Machine-learning estimates, not calculations

formula; symmetry; system; method; remark; result
monoclinic HfO2; -; Be_Hf-V_Hf complex; estimated HSE06; shallow levels aren't counted; ε(-2/-4) − E_V 2.29 eV
α-Al2O3; R-3c; nearest-neighbor pair of Te in place of one O atom and substitutional Mg on the Al sublattice; surrogate HSE06; shallow levels aren't counted; +2/+1 thermodynamic level (from VBM) 1.29 eV